Estimated by a model fitted to DFT

β-Ga2O3 (C2/m), Mg on the Ga site paired with a Sr atom occupying a Ga site by ML-estimated HSE06 -> fixed-charge binding energy (q = -1) 0.25 eV
monoclinic HfO2 (P21/c), Mo_Hf-Sn_Hf complex by estimated HSE06 (remark: shallow levels aren't counted) -> ε(0/-2) measured down from the conduction band edge 1.2 eV